Surrogate-model predictions for real and hypothetical materials (not simulated directly).

[ML-r2SCAN] Au2InAl2 [P63/mmc]: r.m.s. Fermi speed = 10 ×10⁵ m/s
[ML-r2SCAN] Zr2Fe5GaB2 [I41md]: r.m.s. Fermi speed = 2.2 ×10⁵ m/s
[ML-r2SCAN] Sc3AgPdGa3Ge [P-6]: r.m.s. Fermi speed = 4.2 ×10⁵ m/s
[ML-r2SCAN] Ba2Ir2In3Sn [Cm]: r.m.s. Fermi speed = 5.1 ×10⁵ m/s
[ML-r2SCAN] Sc3CoPd [P21/c]: r.m.s. Fermi speed = 1.9 ×10⁵ m/s
[ML-r2SCAN] La6ZrMg [P4/mmm]: r.m.s. Fermi speed = 2.7 ×10⁵ m/s
[ML-r2SCAN+U+rVV10] TiBa [P3m1]: r.m.s. Fermi speed = 2.4 ×10⁵ m/s
[ML-r2SCAN] La3Ga2Ge2 [Immm]: r.m.s. Fermi speed = 3.8 ×10⁵ m/s
[ML-r2SCAN] Y4Rh3Ge [Pmm2]: r.m.s. Fermi speed = 3.3 ×10⁵ m/s
[ML-r2SCAN] LaRh2Sb2 [I4/mmm]: r.m.s. Fermi speed = 4.7 ×10⁵ m/s
[ML-r2SCAN] CaGaAl [P1]: r.m.s. Fermi speed = 5.0 ×10⁵ m/s
[ML-r2SCAN] SiIn2 [Fm-3m]: r.m.s. Fermi speed = 12 ×10⁵ m/s
[ML-r2SCAN] CeAg2Rh2 [P6/mmm]: r.m.s. Fermi speed = 3.3 ×10⁵ m/s
[ML-r2SCAN] La3IrIn3Sb2 [P-62m]: r.m.s. Fermi speed = 4.0 ×10⁵ m/s
[ML-r2SCAN] NbNiZn2 [P4/mmm]: r.m.s. Fermi speed = 5.5 ×10⁵ m/s
[ML-r2SCAN+rVV10] AuK2O6 [I4mm]: r.m.s. Fermi speed = 1.1 ×10⁵ m/s
[ML-r2SCAN+U] Li4FePtO6 [C2]: r.m.s. Fermi speed = 1.1 ×10⁵ m/s
[ML-r2SCAN] ZrCr4Sb2N [P4/mmm]: r.m.s. Fermi speed = 2.7 ×10⁵ m/s
[ML-r2SCAN] Ca2YZn8Sn2 [P-43m]: r.m.s. Fermi speed = 5.6 ×10⁵ m/s
[ML-r2SCAN] NiCuAgAl [F-43m]: r.m.s. Fermi speed = 9 ×10⁵ m/s
[ML-r2SCAN] Ca3CoO [Pm-3m]: r.m.s. Fermi speed = 3.1 ×10⁵ m/s
[ML-r2SCAN+rVV10] CeTe2 [P4/nmm]: r.m.s. Fermi speed = 6.4 ×10⁵ m/s
[ML-r2SCAN] Hf5InN4 [I4/m]: r.m.s. Fermi speed = 5.0 ×10⁵ m/s
[ML-r2SCAN] Pd2Au5 [C2/m]: r.m.s. Fermi speed = 10 ×10⁵ m/s
[ML-r2SCAN+rVV10] La8SnAsSe2N2 [I4mm]: r.m.s. Fermi speed = 3.4 ×10⁵ m/s
[ML-r2SCAN+rVV10] Sr6NiCu [C2/m]: r.m.s. Fermi speed = 3.6 ×10⁵ m/s
[ML-r2SCAN] Sc9GaAl2 [P4/mmm]: r.m.s. Fermi speed = 2.7 ×10⁵ m/s
[ML-r2SCAN] Y3Mn4Si6 [P-3m1]: r.m.s. Fermi speed = 2.1 ×10⁵ m/s
[ML-r2SCAN] MgZrNS [R3m]: r.m.s. Fermi speed = 4.9 ×10⁵ m/s
[ML-r2SCAN] Sc3Mg7Zn4 [P4/mmm]: r.m.s. Fermi speed = 4.8 ×10⁵ m/s
[ML-r2SCAN] Sr3Zr32Zn3Ge2C31 [P3]: r.m.s. Fermi speed = 3.6 ×10⁵ m/s
[ML-r2SCAN] Mg4CrPt5 [P4/mmm]: r.m.s. Fermi speed = 5.6 ×10⁵ m/s